ML estimates (not simulated directly).

Task: estimate the ML-HSE06+SOC result for the junction between InAlAs (68.75% In) and ZnMgSe (12.5% Zn), strained to ZnTe (001) (remark: this method failed a lab check).
Answer: VBM of In0.6875Al0.3125As relative to Zn0.125Mg0.875Se 1.48 eV

Task: estimate the ML-r²SCAN result for a NbCr2 contact to CdS(10-10).
Answer: specific interfacial energy 0.38 J m⁻²

Q: What does ML-r²SCAN+rVV10 give for Rb5OBrCl2 (space group No. 71)?
A: The effective mass of electrons is 0.45 m₀.

Task: estimate the ML-r²SCAN with HSE06 band edges result for an oxygen-site vacancy (V_O) in C15H22O2 (space group No. 4) (at the defect's most favorable μ limit) (remark: further charges may be stable).
Answer: E_form (EF at midgap) 1.16 eV

Task: estimate the ML-r²SCAN result for Dy2O2(GeN2) (space group No. 164) (at T = 300 K).
Answer: lattice contribution to thermal conductivity in the isotopically pure limit 10.7 W m⁻¹ K⁻¹

Q: What does an ML model of the study of a defect (r²SCAN, against HSE06's band edges, with one trapped carrier's self-interaction removed) give for a europium substitutional on barium (Eu_Ba) in Ba2MgAlN3 (space group No. 2) (remark: further charges may be stable)?
A: The ΔHf of the defect at EF = E_VBM + Eg/2 in its most favorable growth limit is 0.17 eV.

Task: estimate the ML-r²SCAN result for SrMgAgSi2 (space group No. 119).
Answer: ΔEf -0.38 eV/atom

Task: estimate the ML-r²SCAN with HSE06 band edges result for a Ti5Si3 contact to H-terminated diamond(110) (remark: this method failed a lab check).
Answer: Schottky barrier height for electrons 4.91 eV